Surrogate-model predictions

| crystal | space group | case | theory | remark | transition level above valence band (-5/-6) [eV] |
|---|---|---|---|---|---|
| HfO2 | Pca21 | Sc on Hf's site next to Ta on Hf's site | ML-predicted HSE06 | shallow levels aren't counted | 5.84 |